Ni15GaSb4 (No. 123) by ML-r²SCAN -> R_min at the reflectivity dip 42.6 %
Pb3BaO4 (No. 218) by ML-r²SCAN -> crystallographic density Dx 7.86 g/cc
BaPtPdMg (No. 160) by ML-r²SCAN -> imaginary part of the dielectric constant due to interband transitions at 0.75 eV 32.0
Rb4AuI3 (Cmmm) by ML-r²SCAN + SOC -> valence-band spin splitting 0.00 meV
Cs2MnGeH(TeH)Te3 (P-1) by ML-r²SCAN -> crystallographic density Dx 4.39 g/cc
Ba3Pt7N2 (No. 194) by ML-r²SCAN -> elastic tensor component C33 212 GPa
InAc5N6 (No. 12) by ML-r²SCAN shifted to the HSE06 gap -> theoretical maximum power conversion efficiency of a 0.5 μm thick solar cell from direct absorption 19.3 %
MgZnSn2As4 (No. 82), Ni_Zn defect, at the defect's most favorable μ limit by ML-r²SCAN+rVV10 with HSE06 band edges (remark: further charges may be stable) -> E_f(q = 0, EF = E_VBM) 0.99 eV
YErCd4 (P6/mmm) by ML-r²SCAN -> crystallographic density Dx 8.20 g/cc
SrTl2SnO6 (No. 146), at T = 300 K by ML-r²SCAN+U -> heat capacity at constant volume (Cv) 2.36 MJ/(m³ K)
Rh(111) on Ga2O3(0001) (corundum structure) by ML-r²SCAN+rVV10 -> interface spacing 2.11 angstrom
K2H2P2O7 (C2/c) by ML-r²SCAN -> largest gap in the phonon spectrum 1032 cm^-1
Ni5Te4 (No. 38) by ML-r²SCAN -> vibrational Helmholtz energy A_vib at 1000 K -432 meV atom⁻¹
CaMn2F8 (No. 5) by ML-r²SCAN+U and HSE06 -> longitudinal g_max 96 mV m/N
Zr4In4SiN3 (No. 38) by ML-r²SCAN -> elastic tensor component C33 178 GPa
Sc3Si9B36N (No. 160), at T = 300 K by ML-r²SCAN -> percentage of lattice thermal conductivity from wave-like tunnelling 5.2